These calculated values have been blurred a little, so none is exact.

In the approximate r2SCAN+rVV10 description of Ge(100) [Fd-3m] with a ZrH2(101) [I4/mmm] overlayer (remark: this method failed a lab check: work of separation), the work of separation is about 1.73 J/m².
Approximate r²SCAN puts the lowest energy found relative to the nearest pair (charge +1, 2.95 Å apart) for N on C's site next to Sn on C's site in C (Fd-3m) at 1.4 eV.
Entry for a substitutional fluorine impurity at the oxygen site complexed with a substitutional silicon impurity at the hafnium site in ferroelectric orthorhombic HfO2 (remark: some electrons of F_O–Si_Hf(-2) may be the host's own): approximate HSE binding energy (positive if they attract) (F_O(0) + Si_Hf(-2) → F_O–Si_Hf(-2)) = about 1.1 eV.
Q: What is the approximate HSE partition energy (inside Al0.5Ga0.5As less inside GaAs) for Cd in place of Al or Ga at the interface of Al0.5Ga0.5As on GaAs(001) (1.56×10¹⁴ per cm²)? A: 0.15 eV.
Entry for a vacancy on the hafnium sublattice complexed with a vacancy on the oxygen sublattice in ordered Hf0.5Zr0.5O2 (Pc, an ordered alloy): approximate r²SCAN transition level above valence band (-2/-3) = 4.39 eV.
Modelling a substitutional magnesium impurity at the aluminum site complexed with a substitutional titanium impurity at the aluminum site in sapphire (Al2O3) with approximate PBE0, one finds that the transition level above valence band (+1/0) is about 0.50 eV.
The binding energy (positive if they attract) (between neutral defects) that approximate HSE assigns to a substitutional fluorine impurity at the oxygen site complexed with a substitutional titanium impurity at the magnesium site in MgO (Fm-3m) is 0.0 eV.
If approximate HSE06+SOC is used for the Ga-for-Si substitution at plane 3, site 1 (4-fold coordinated by Si) in a-Ti0.50Si0.50-on-Si contact sample 14 (remark: the film changed), the resulting shift of the electron barrier is 0.37 eV.
Method: approximate r²SCAN; property: unrelaxed work of separation; structure: an In3La gate electrode on a-Al2O3 (remark: a learned potential made the glass); value: 0.98 J/m².
With approximate r2SCAN+rVV10 with HSE06 band edges, the electron barrier from the lower sheet into the upper for a vertical LaOCl/ZrSe2 heterostructure of monolayers is about 3.0 eV.
